(1-32)-oriented MnAl₃CrS₇ surface in P-1 by ML-r²SCAN -> VBM depth below vacuum 5.3 eV
KAlTe2 in P4bm by ML-r²SCAN -> low-frequency dielectric constant 9